Approximate values from a learned model for possibly hypothetical materials (not calculations)

Compound, Functional, Remark, n-SBH [eV]
Cmcm Pd3Te2(010) on a P42/nmc hafnium oxide (100) substrate, ML-r2SCAN+rVV10 with HSE06 band edges, this method failed a lab check, 3.1
Fm-3m TiN(100) on P63/mmc CuAlO2(10-10), ML-r2SCAN+rVV10 with HSE06 band edges, this method failed a lab check, 0.8
P63/mmc Zn(10-10) on P-3c1 Mg4Ta2O9(0001), ML-r2SCAN+rVV10 with HSE06 band edges, this method failed a lab check, 2.3
Cmcm titanium disilicide (010) on a Pnma strontium indate (100) substrate, ML-r2SCAN+rVV10 with HSE06 band edges, this method failed a lab check, 0.0
Fm-3m Ni(100) on F-43m SiC(110), ML-r2SCAN+rVV10 with HSE06 band edges, this method failed a lab check, 0.7
I4/mcm dinickel boride (110) on a Fd-3m zinc chromite (111) substrate, ML-r2SCAN+rVV10 with HSE06 band edges, this method failed a lab check, 2.2
I4/mmm indium(101) on a P-3m1 SrZn2As2(10-11) substrate, ML-r2SCAN+rVV10 with HSE06 band edges, this method failed a lab check, 0.8
Pm-3m iron rhodium (110) on a Pnma germanium selenide (100) substrate, ML-r2SCAN+rVV10 with HSE06 band edges, this method failed a lab check, 0.5